Properties predicted by machine learning for known or invented materials (not first-principles results)

RhAg3Sn2 in Cmcm, No. 63 was studied in ML-DFT (r2SCAN), where its lowest plasmon frequency equals 11.7 eV.